Values estimated by a neural network (not simulated directly).

Calculations on TlNbI4Br2 (P1) with ML-r2SCAN+rVV10 yield an energy of formation of -0.71 eV per atom.
With ML-vdW-DF-cx, we obtain for Mg2Pd2Ga (Immm) an energy of formation of -0.57 eV per atom.
Calculations on calcium pyrophosphate (C2/m) with ML-DFT (r2SCAN) yield an energy of formation of -3.02 eV per atom.
Calculations on Sr32Zn6Fe2IrPd3 (Cm) with ML-DFT (r2SCAN) yield an energy of formation of -0.09 eV per atom.
Calculations on NiInGe (P4/nmm) with ML-DFT (r2SCAN) yield an energy of formation of -0.15 eV per atom.
With ML-DFT (r2SCAN), we obtain for V3MoC4 (P6_3/mmc) an energy of formation of -0.43 eV per atom.
With ML-r2SCAN+rVV10, we obtain for LaGaSe3 (P4mm) an energy of formation of -1.43 eV per atom.
Calculations on Mn4SnS4 (I4/m) with ML-DFT (r2SCAN) yield an energy of formation of -0.80 eV per atom.
Calculations on Ag2(VO3)Br (Pnma) with ML-r2SCAN+rVV10 yield an energy of formation of -1.42 eV per atom.
Calculations on NiGeN (Pmn21) with ML-r2SCAN+rVV10 yield an energy of formation of -0.03 eV per atom.
With ML-r2SCAN+rVV10, we obtain for Si34H20As2O8 (P-1) an energy of formation of -0.48 eV per atom.
With ML-r2SCAN+rVV10, we obtain for Y6BiSb5 (C2/m) an energy of formation of -1.37 eV per atom.